According to ML-r2SCAN+rVV10, the (0001) surface of BaCaMg2S4 (space group R-3) has an ionization potential (IP) of 4.35 eV. According to ML-DFT-r2SCAN, intermetallic Ba2BiPtSn4 (space group Amm2) has a compression modulus of 46.5 GPa. According to ML-r2SCAN+rVV10, hexagonal MoSe2(0001) on a Ruddlesden-Popper Ca3Ti2O7(100) substrate (remark: this method failed a lab check) has a work of separation (WoS) of 0.42 J m⁻². At the ML-r2SCAN+rVV10 level, α2-Ti3Al(0001) on a tetragonal CaO2(001) substrate (remark: this method failed a lab check) shows a work of separation (WoS) of 6.96 J m⁻². According to ML-DFT-r2SCAN, amorphous silicon magnesium titanium oxynitride (Mg/(Si+Mg+Ti) = 0.31, Ti/(Si+Mg+Ti) = 0.05, N/(N+O) = 0.28) (remark: a learned potential made the glass) has a ΔEf of -2.36 eV/atom. At the ML-DFT-r2SCAN level, LaAl5GaCuO11 (space group Pmmm) shows a hole effective mass mp* of 7.9 m_0. At the ML-DFT-r2SCAN level, intermetallic Mg2InGa4 (space group R3m) shows a plasma frequency ωp of 6.19 eV. At the ML-r2SCAN with hybrid band edges level, AlGaAs2 with an a-Y0.7P0.3O1.8 overlayer (remark: a learned potential made the glass; this method failed a lab check) shows a conduction-edge offset (Y0.7P0.3O1.8 relative to AlGaAs2) of 1.94 eV. At the ML model of a learned potential level, amorphous gallium scandium aluminum oxynitride (Sc/(Ga+Sc+Al) = 0.31, Al/(Ga+Sc+Al) = 0.18, N/(N+O) = 0.21) shows a ρ of 4.02 g/cm^3. At the ML-HSE06+D3 level, the barium scandium selenide BaScSe4 (space group Ima2) shows an estimated band gap of 0.38 eV. According to ML-r2SCAN+rVV10 with HSE06 band edges, P42/mnm MgF2(100) on Fm-3m LiCl(100) has a valence band step from LiCl to MgF2 of -3.27 eV. According to ML-DFT-r2SCAN, C16H12N2O (space group P1) has a G of 4.74 GPa. At the ML-r2SCAN+rVV10 level, amorphous Si51H26N16B7 at 2.081 g/cm³ (remark: a learned potential made the glass) shows an energy of formation of -0.15 eV/atom. At the ML-DFT-r2SCAN level, a (100)-oriented surface of nickel palladium germanide NiPd3Ge4 (space group Pm) shows a work function φ of 4.72 eV. At the ML-DFT-r2SCAN level, intermetallic SrNiIn2 (space group Cmcm) shows a G of 29.7 GPa. At the ML-DFT-r2SCAN level, Zr0.39Co0.29Ti0.2Cu0.12 metallic glass (remark: a learned potential made the glass; the modulus is about 15% above a fully relaxed glass's) shows a tensile modulus of 85 GPa. According to ML-r2SCAN+rVV10 with HSE06 band edges, Bi(0001) on SrMoO4(112) (scheelite structure) has an electron barrier height of 1.12 eV. According to ML-r2SCAN+rVV10, monolayer GaS on MoSi2(110) has an unrelaxed W_sep of 0.58 J m⁻². According to ML-DFT-HSE06, the zinc titanium tantalum oxide ZnTiTa2O8 (space group P-4m2) has an estimated band gap of 3.95 eV. At the ML model of a dielectric-dependent hybrid + SOC level, a KNbO3/Sr0.5Ba0.5TiO3 heterostructure on a (001) NdScO3 substrate (remark: this method failed a lab check) shows a valence band step from Ba0.5Sr0.5TiO3 to KNbO3 of -0.14 eV. At the ML-DFT-r2SCAN level, the (110) surface of Cd4Zn2N (space group I41/amd) shows a surface energy γ of 0.64 J m⁻². At the ML-r2SCAN with HSE06 band edges level, As on Si's site in Cu6WSiSe8 (space group F-43m) (remark: further charges may be stable) shows an ε(+1/0) − Ev of 0.72 eV. According to ML-DFT-r2SCAN, a Mo2C/Ge(100) Schottky junction has an energy per unit interface area of 1.64 J m⁻². According to ML-r2SCAN with HSE06 band edges, a vacancy on the lanthanum sublattice in La6TeO12 (space group R-3) (remark: further charges may be stable) has an ε(+1/0) − Ev of 1.39 eV. At the ML-DFT-HSE06 level, SmZrO2N (space group Pmn21) (remark: 4f levels left out) shows an estimated band gap of 3.73 eV. At the ML-DFT-r2SCAN level, the (10-11) surface of HfBi (space group P63/mmc) shows a surface energy γ of 0.76 J m⁻². According to ML-r2SCAN+rVV10, a-Ti0.62Nb0.18Hf0.14Si0.06O2.09 (remark: a learned potential made the glass) has a ρ of 4.77 g/cm^3. At the ML-r2SCAN+rVV10 with HSE06 band edges level, Cr(110) on SnO(001) (litharge structure) shows an electron barrier height of -0.18 eV. At the ML-HSE06 on a learned potential's paths level, vacancy-mediated nickel self-diffusion in Ni2Sb2O7 (space group Fd-3m) (ion charge: 2, path: the easiest) shows a migration barrier of 1.85 eV. According to ML-DFT-r2SCAN, the lithium gold oxide Li5AuO4 (space group I-4) has an ε∞ of 3.84. At the ML-DFT-r2SCAN level, Ag8PbMg16CdGa6S32 (space group P222) (temperature: 300) shows a mean κ_lat at 300 K with no phonon–isotope scattering (r2SCAN phonon BTE) of 1.74 W m-1 K-1. At the ML-r2SCAN with hybrid band edges level, GaN with an a-Nb0.8Mg0.2O1.89N0.21 overlayer (remark: a learned potential made the glass; this method failed a lab check) shows a conduction-edge offset (Nb0.8Mg0.2O1.89N0.21 relative to GaN) of 0.72 eV.